| formula | symmetry | method | estimated VBM–CBM gap [eV] |
|---|---|---|---|
| Hf8Th4Ni3 | P-6m2, #187 | ML-r2SCAN | 0.00 |
| Ca8LaY7Mg4 | P4/mbm, #127 | ML-r2SCAN | 0.00 |